Read every value below as a machine-learned estimate of what the stated method would give, not as a calculation or measurement. Some random noise has been added.

Property: bulk-to-interface transfer energy (dopant energy at the best interface site minus that in the semiconductor); system: the Ni interstitial at the interface that SiGe(001) forms with amorphous Hf0.7Al0.3O1.59N0.18 (remark: an idealized interface; a learned potential made the glass); estimated r2SCAN value: -0.6 eV.
With the estimated HSE06 functional, the binding energy (neutral pair relative to its separate neutral parts, positive if bound) for the Co_i defect next to Sb occupying one O site in SrTiO3 (I4/mcm) works out to 2.2 eV.
The entry for an interface between ScGe and SiGe(110) containing the Cu interstitial (remark: an idealized interface) records the estimated r2SCAN segregation energy (energy change on moving the dopant from inside the semiconductor to its most stable interface site) as about -1.3 eV.
Note that the estimated r2SCAN+rVV10 work of separation after relaxation for Pd(001) in contact with BaO-ended cubic perovskite-type BaTiO3(001) across an interface containing a sheet density of 1.1e15 P atoms per cm² (remark: this method failed a lab check: a work of adhesion's change between two substrates) is about 0.9 J/m².
Here the cumulative binding energy for the dopant-decorated vacancy MgSeV in germanium (remark: all defects neutral) is given by estimated HSE06 as 4.1 eV.
For a layer of Cu(001) on a substrate of wurtzite-type ZnO(10-10) with Cl at a coverage of 0.44 ML sandwiched between them (remark: this method failed a lab check: a work of adhesion's change between two substrates), we find the estimated r2SCAN+rVV10 relaxed separation energy per unit area to be 0.6 J/m².
This section concerns one W atom in an interstitial position at the ZrGe/Si(001) interface (remark: an idealized interface), whose segregation energy in estimated r2SCAN is about -2.6 eV.
In the case of Be at a site normally held by Ge at the plane of contact between Lu5Si3 and Ge(001) (remark: an idealized interface), the bulk-to-interface transfer energy (dopant energy at the best interface site minus that in the semiconductor) from estimated r2SCAN is about -1.10 eV.
Method: estimated HSE06; property: pair dissociation energy (energy needed to split the neutral pair into isolated neutral defects); structure: an extra Sc atom between lattice sites directly beside one Ga atom in place of a host Si atom in SiGe (F-43m); value: 1.9 eV.
Note that the estimated HSE06 binding energy (separated minus paired, all defects neutral) for the Bi-on-Sb substitution in the first coordination shell of the vanadium interstitial in zinc-blende GaSb is 0.4 eV.
The predicted pair binding energy (neutral charge states, negative if unbound) for Sb occupying one S site with Ni substituting for Mo as its nearest neighbour in bulk 2H-MoS2, using estimated HSE06, is 1.23 eV.
Estimated r2SCAN predicts the relaxed adhesion energy (work per area to split the interface, minimized over which surface keeps the impurity) for an overlayer of Pt(111) on TiSi-ended Mn5Si3-type Ti5Si3(0001) with 10.5 atoms/nm² of Mg at the buried interface (remark: not checked against measurements) to be 2.01 J/m2.
